Throughout this document, values are a machine-learned model's estimates of what the named functional would produce, not calculations or measurements. Some random noise has been added.

We report the surrogate DFT-r2SCAN interfacial segregation energy for nitrogen substituting for Si placed at the Sc (hcp)-on-Si (001) interface (remark: an idealized interface) as about -4.2 eV.
In the surrogate DFT-r2SCAN description of beryllium substituting for Si in the interfacial region of ScZn12/Si (111) (remark: an idealized interface), the solute segregation energy (energy with the dopant at its preferred interface site less that with it in the semiconductor) is -1.69 eV.
The predicted interfacial dopant segregation energy for beryllium on the Si sublattice at the interface of SiGe (001) with an overlayer of Ta5Si3 (remark: an idealized interface), using surrogate DFT-r2SCAN, is -1.18 eV.
For a system consisting of an extra aluminum atom between lattice sites at the interface that Ge (001) forms with Tm0.9Zn0.1O1.45 (remark: an idealized interface; a learned potential made the glass), the surrogate DFT-r2SCAN dopant segregation energy (best interface site relative to the semiconductor interior, negative if the interface is preferred) is about -8.78 eV.
System: the Ta_i defect at the junction of Er (hcp) and Si (111) (remark: an idealized interface); functional: surrogate DFT-r2SCAN; segregation energy: -1.19 eV.
Surrogate DFT-r2SCAN puts the energy of segregation (dopant at the optimal interface site minus dopant in the semiconductor) for selenium on a host lattice site at the interface of ScCu2Ga (relaxed from COD 1524876) on Ge (001) (remark: an idealized interface) at -3.2 eV.
For an interstitial tantalum atom at the interface of Si (111) with an overlayer of Gd5Si3 (remark: an idealized interface), surrogate DFT-r2SCAN gives the segregation energy per dopant atom as about -2.13 eV.
Going by surrogate DFT-r2SCAN, the dopant segregation energy (best interface site relative to the semiconductor interior, negative if the interface is preferred) for the aluminum-on-Ge substitution in the interfacial region of Co (hcp)/Ge (110) (remark: an idealized interface) should be -0.9 eV.
Within the surrogate DFT-r2SCAN approximation, the bulk-to-interface transfer energy (dopant energy at the best interface site minus that in the semiconductor) for the zirconium interstitial at the interface that Si (001) forms with Bi (arsenic type) (remark: an idealized interface) takes the value -1.16 eV.
Result for an extra sodium atom between lattice sites at the buried interface of Lu0.8Nb0.2O1.7-covered Ge (001) (remark: an idealized interface; a learned potential made the glass), surrogate DFT-r2SCAN level, segregation energy (best interface site versus semiconductor bulk, negative values favour pile-up): -3.0 eV.
Using surrogate DFT-r2SCAN, we find that the interfacial dopant segregation energy for the As_Si substitutional defect in the interfacial region of Ta0.6Si0.4O2.3/Si (001) (remark: an idealized interface; a learned potential made the glass) is -0.41 eV.
In this work, the bulk-to-interface transfer energy (dopant energy at the best interface site minus that in the semiconductor) for BaGe6 on Si (001) with the Ta_i defect at the interface (remark: an idealized interface) at the surrogate DFT-r2SCAN level is about -1.0 eV.
Estimated segregation energy per atom (most stable interface position minus a position inside the semiconductor) for Ir2Si (Co2Si type) on Ge (110) with an interstitial niobium atom at the interface (remark: an idealized interface) (surrogate DFT-r2SCAN): about -3.5 eV.
The surrogate DFT-r2SCAN prediction for the dopant segregation energy (best interface site relative to the semiconductor interior, negative if the interface is preferred) of the manganese interstitial at the boundary between Si (111) and a film of W (remark: an idealized interface) is about -2.8 eV.
With surrogate DFT-r2SCAN, the segregation energy (negative when the best interface site is more stable than a site inside the semiconductor) for carbon substituting for Ge where Sc5Si3 meets Ge (001) (remark: an idealized interface) is -1.3 eV.
